Formula	Space group	Case	Theory	Remark	Result
MgBaAl2	Cmme	(110) surface	ML-r2SCAN+rVV10	-	electron work function 2.70 eV
Hf9TiNi16	Pnma	-	ML-r2SCAN meta-GGA	-	estimated band-gap energy 0.00 eV
Au2SiS3	Cc	S vacancy	ML-DD-RSH-CAM	further charges may be stable	E(-/0) - E_VBM 2.06 eV
NaPbB5O9	P21/c	Tl on Pb's site	ML-HSE06 hybrid DFT	further charges may be stable	E(-/0) - E_VBM 1.86 eV
Gd3AlMoS7	P6_3	-	ML-r2SCAN meta-GGA	-	bulk elastic modulus 67 GPa
CdCOSb2H4Cl2	P-1	-	ML-HSE06 hybrid DFT	-	estimated band-gap energy 3.24 eV
palladium (001)/lead(II) oxide (001) interface	-	-	ML-r2SCAN+rVV10	this method failed a lab check	interfacial work of separation 1.35 J/m²
Mg3Ti2O7	P-1	T = 300 K	ML-r2SCAN+U	-	isotopically pure κph 5.8 W/m-K
a-As33Ga67	-	-	ML-r2SCAN+rVV10	a learned potential made the glass	formation energy per atom (E_form) -0.07 eV per atom
Y5B	P6_3/mmc	Y–B antisite pair, charge: 0	ML-r2SCAN meta-GGA	-	total energy change on exchanging the positions of two nearby atoms 3.41 eV
K12Sr6Si9Te2O36	C2/m	-	ML-r2SCAN meta-GGA	-	G 35.3 GPa
Cu2NbO4F	C2	-	ML-r2SCAN meta-GGA	without LO-TO splitting	highest phonon wavenumber at q = 0 (without LO–TO splitting) 832 cm-1
PrTi5N4	P4_2/mnm	(110) surface	ML-RPBE	-	ΔE_H (RPBE) -0.92 eV
Ba2Bi	I4/mmm	-	ML-r2SCAN+rVV10	-	αV/3 at room temperature 19.2 ×10⁻⁶ K⁻¹
Ca8As2S5	P2_1/c	-	ML-HSE06 hybrid DFT	-	electronic dielectric constant 5.55
osmium diboride on gallium nitride (10-10)	-	-	ML-r2SCAN meta-GGA	-	specific interface energy γi 1.95 J/m²